Machine-learning estimates, not calculations

zinc-blende ZnS, Sb hopping between interstitial positions, singly positive / ML-predicted r2SCAN / migration barrier 0.7 eV
GeO2 [P42/mnm], H migration by the interstitial mechanism, rutile, charge -1 / estimated r2SCAN / migration barrier 0.79 eV